Estimates, from a fitted model

# ML-estimated formation enthalpy [eV per atom]; ML-estimated heat conductivity [W/(m K)]; ML-estimated characteristic Debye temperature [K]
Ti0.2Hf0.8N0.96: -1.9 43 472
monoclinic Tl<sub>2</sub>S<sub>3</sub> (C2/c): -0.23 0.78 141
La<sub>3</sub>PdCl<sub>11</sub>: -2.3 0.9 213
La5O3: -2.4 14 211
orthorhombic NbZn<sub>2</sub>HO<sub>5</sub> (Pnnm): -2.1 2.1 409
ScAg9SnSe8: -0.40 0.25 163
MnGa2In2Bi2Se10: -0.59 0.77 186
CsH3F4: -2.0 1.2 179